# Output of a DFT surrogate for known or invented materials

When MnAl2I2Cl6 [C2/m] is calculated with ML-r2SCAN+U+rVV10, the formation energy is -1.46 eV per atom. We ran ML-r²SCAN on Zr12TaTi9Co2Cu [Amm2] and found that its formation energy is 0.01 eV per atom. When Mn6Ni3Mo2PtW4 [R3m] is calculated with ML-r²SCAN, the formation energy is -0.03 eV per atom. We ran ML-r2SCAN+rVV10 on Ag2Be2SnS5 [P2/m] and found that its formation energy is -0.59 eV per atom.